{"formula": "orthorhombic C6H8BNaN4", "sg": "Cmc2_1, No. 36", "xc": "ML-r²SCAN+rVV10", "hole mass [m_e]": 8.1}
{"formula": "cubic K2PbSe", "sg": "Fm-3m, No. 225", "xc": "ML-r²SCAN+rVV10", "hole mass [m_e]": 0.48}
{"formula": "cubic LaO5Tc", "sg": "Im-3m, No. 229", "xc": "ML-DFT-r2SCAN", "hole mass [m_e]": 3.4}
{"formula": "Sr11SbSc6Mo6O36", "sg": "P1", "xc": "ML-r²SCAN+U", "hole mass [m_e]": 6.0}
{"formula": "Al2SeO6", "sg": "P42/mnm", "xc": "ML-r²SCAN+rVV10, averaged at 300 K", "mean hole mass [mₑ]": 1.42}
{"formula": "tetragonal Al2GaNbO12Ta2", "sg": "I4_1md, No. 109", "xc": "ML-DFT-r2SCAN", "hole mass [m_e]": 1.98}
{"formula": "tetragonal ordered CaTe0.5Se0.5", "sg": "P4/mmm, No. 123", "xc": "ML-r²SCAN+rVV10", "hole mass [m_e]": 0.61}
{"formula": "Ag4Cu3F10", "sg": "Immm", "xc": "ML-r²SCAN+U", "hole mass [m_e]": 6.3}
{"formula": "Hg2RuBr8", "sg": "P-1", "xc": "ML-r²SCAN+rVV10", "hole mass [m_e]": 4.2}
{"formula": "triclinic arsenic trisulfide", "sg": "P-1, No. 2", "xc": "ML-r²SCAN+rVV10", "hole mass [m_e]": 1.32}
{"formula": "orthorhombic CsCuF5Pd", "sg": "Imma, No. 74", "xc": "ML-DFT-r2SCAN", "hole mass [m_e]": 1.48}
{"formula": "tetragonal ClCuLaNb2O7", "sg": "P4/mmm, No. 123", "xc": "ML-DFT-r2SCAN", "hole mass [m_e]": 1.34}
{"formula": "NaRuSe3", "sg": "P21", "xc": "an ML model of a calculation of effective masses (r²SCAN on HSE06's structure, without spin-orbit coupling)", "mean hole mass [mₑ]": 2.10}
{"formula": "rhombohedral Ac2MgO6V", "sg": "R-3, No. 148", "xc": "ML-r²SCAN+U", "hole mass [m_e]": 9.3}
{"formula": "tetragonal Ag4S4Si", "sg": "P-42_1c, No. 114", "xc": "ML-DFT-r2SCAN", "hole mass [m_e]": 1.13}
{"formula": "triclinic CaF6Mn2", "sg": "P-1, No. 2", "xc": "ML-DFT-r2SCAN", "hole mass [m_e]": 15.5}